A fitted model's guesses:

[ML-r2SCAN+rVV10] a-Si26Ge39Se35 (remark: a learned potential made the glass): density = 4.19 g/cm³
[ML-HSE06] La2NiCrO6 (C2/m): predicted band gap = 1.83 eV
[ML-r²SCAN] HfTi2Nb3 (P-1): energy of formation = 0.07 eV/atom
[an ML model of a learned potential] a-Ta0.52Si0.48O1.3N0.64: density = 5.37 g/cm³
[ML-r2SCAN+rVV10] amorphous 27Ta2O5–54MgO–19La2O3 (mol%) (remark: a learned potential made the glass): formation energy = -3.24 eV/atom
[ML-r²SCAN] amorphous SiO2/HfO2 gate stack with 75% Gd–25% In oxide dipole layer (remark: a learned potential made the glass; this method failed a lab check; the HfO2 is largely crystalline): threshold shift = -0.368 V
[ML-r2SCAN+rVV10 with HSE06 band edges] tetragonal AgTaF6(110)/fluorite CaF2(110) heterostructure: valence offset (film less substrate) = 2.29 eV
[ML-r2SCAN+rVV10] CrSbSe2I (C2/m): hole mass = 1.43 m_e